Rough figures, taken from calculations and perturbed at random

approximate r2SCAN predicts that O_i in NiSi2 (fluorite-type) has a migration barrier (in all three dimensions) of 0.88 eV.